formula & method & remark & reversible work per unit area to separate the interface into two free surfaces [J m⁻²] \\
\hline
Al(111) on WO2(100) (tugarinovite structure) & ML-r2SCAN+rVV10 & this method failed a lab check & 1.75 \\
Al(111)–YTaO4(−111) interface & ML-r2SCAN+rVV10 & this method failed a lab check & 0.88 \\
CoAl(110)–Ti-ended Ti5Si3(0001) interface & ML-r2SCAN+rVV10 & this method failed a lab check & 3.27 \\
Co(0001)–Pb-ended PbTiO3(100) interface & ML-r2SCAN+rVV10 & this method failed a lab check & 1.02 \\
Pb(001)–LaAlO3(11−20) interface & ML-r2SCAN+rVV10 & this method failed a lab check & 0.50 \\
Li(110)–LiYF4(101) interface & ML-r2SCAN+rVV10 & this method failed a lab check & 0.59 \\
Mo(110)–ReB2(11−20) interface & ML-r2SCAN+rVV10 & this method failed a lab check & 5.67 \\
In(101) on B-ended Mo2B(001) (CuAl2 structure) & ML-r2SCAN+rVV10 & this method failed a lab check & 1.98 \\
Au(001)–ZnF2(100) interface & ML-r2SCAN+rVV10 & this method failed a lab check & 0.39 \\
W(110)–Pt-ended PtCoO2(0001) interface & ML-r2SCAN+rVV10 & this method failed a lab check & 6.52 \\
Rh(001)–Ti-ended Ti5Si3(10−11) interface & ML-r2SCAN+rVV10 & this method failed a lab check & 5.51 \\
Ir(111)–MoN(10−11) interface & ML-r2SCAN+rVV10 & this method failed a lab check & 4.08 \\
Zr(0001)–Li3PO4(110) interface & ML-r2SCAN+rVV10 & this method failed a lab check & 0.90 \\
Ag(001) on TiC(110) (rock salt structure) & ML-r2SCAN+rVV10 & this method failed a lab check & 2.37 \\
Al(111)–TiAl-ended Ti3AlN(001) interface & ML-r2SCAN+rVV10 & this method failed a lab check & 2.59 \\
NiAl(110)–MgO(001) interface & ML-r2SCAN+rVV10 & this method failed a lab check & 0.69 \\